Machine-learning estimates, not calculations

When Cr<sub>3</sub>C<sub>2</sub>(001) (Pnma)/NbB<sub>2</sub>(10-11) (P6/mmm) is calculated with estimated r2SCAN+rVV10, the work of separation per unit area is 4.03 J m⁻².
When ZrTe<sub>2</sub>(0001) (P-3m1)/InTe(110) (Fm-3m) is calculated with estimated r2SCAN+rVV10, the work of separation per unit area is 0.36 J m⁻².
When SnO<sub>2</sub>(101) (P4<sub>2</sub>/mnm)/InN(10-10) (P6<sub>3</sub>mc) is calculated with estimated r2SCAN+rVV10, the work of separation per unit area is 1.49 J m⁻².
When NbRh<sub>3</sub>(100) (Pm-3m)/TaN(100) (Fm-3m) is calculated with estimated r2SCAN+rVV10, the work of separation per unit area is 3.79 J m⁻².
We ran estimated r2SCAN+rVV10 on PrMg<sub>2</sub>(110) (Fd-3m)/CaO<sub>2</sub>H<sub>2</sub>(0001) (P-3m1) (remark: this method failed a lab check: work of separation) and found that its work of separation per unit area is 0.7 J m⁻².
We ran estimated r2SCAN+rVV10 on Zr<sub>3</sub>GeO<sub>8</sub>(101) (I-42m)/KHgF<sub>3</sub>(110) (Pm-3m) and found that its work of separation per unit area is 1.77 J m⁻².
When TiGa<sub>3</sub>(101) (I4/mmm)/Sc<sub>2</sub>O<sub>2</sub>S(0001) (P6<sub>3</sub>/mmc) is calculated with estimated r2SCAN+rVV10 (remark: this method failed a lab check: work of separation), the work of separation per unit area is 0.68 J m⁻².
We ran estimated r2SCAN+rVV10 on Fm-3m Cu(100) on P-3m1 CaMg2As2(0001) (remark: this method failed a lab check: work of separation) and found that its work of separation per unit area is 1.41 J m⁻².